Neural-network predictions for real and hypothetical materials (not simulated directly)

| crystal | space group | case | functional | remark | result |
|---|---|---|---|---|---|
| Ca2TeSe | P3m1, No. 156 | selenium self-interstitial | ML-HSE06 hybrid DFT | further charges may be stable | transition level above valence band (+1/0) 0.31 eV |
| Hg2Au4F | C2/m, No. 12 | - | ML-r2SCAN meta-GGA | - | plasma frequency 5.27 eV |
| CoTeSe | P213 | - | ML-r2SCAN meta-GGA | - | energy of formation -0.22 eV/atom |
| CsRbIn2S4 | P-6m2, No. 187 | - | ML-r2SCAN meta-GGA | - | hole mass 1.74 m_e |